Surrogate-model predictions

We ran ML-r2SCAN+rVV10 on the interface between niobium(110) and PtCoO₂(112̄0) (remark: this method has passed no lab check, and failed one on pairs that react) and found that its work of separation (WoS) is 4.14 J/m2. When a film of strontium sulfide (100) on TaRuSb(110) is calculated with ML-r2SCAN+rVV10, the work of interfacial separation is 0.98 J/m2. When a film of gallium telluride (201̄) on gallium antimonide (100) is calculated with ML-r2SCAN+rVV10, the work of interfacial separation is 0.21 J/m2. When Fm-3m Cu(100) on Fd-3m C(110) is calculated with ML-r2SCAN+rVV10 (remark: this method failed a lab check: work of separation), the work of interfacial separation is 3.35 J/m2. When a film of LaMg₂(110) on HgIn(112̄0) is calculated with ML-r2SCAN+rVV10, the work of interfacial separation is 1.99 J/m2. We ran ML-r2SCAN+rVV10 on P63/mmc Ti2AlN(0001) on P6/mmm YCo5(10-10) and found that its work of interfacial separation is 5.32 J/m2. We ran ML-r2SCAN+rVV10 on Cmc21 WP2(021) on Pnnm CuSe2(010) and found that its work of interfacial separation is 0.63 J/m2. We ran ML-r2SCAN+rVV10 on a film of scandium monogermanide (111) on HoHg(111) and found that its work of interfacial separation is 2.01 J/m2.